Calculated results with some random noise added

At the approximate DFT-HSE06 level, a N dopant on an O site complexed with a Ca dopant on a Hf site (N_O–Ca_Hf) in m-HfO2 (remark: the host may rearrange around Ca_Hf(0)) shows a binding energy (positive if they attract) (between neutral defects) of 2.92 eV.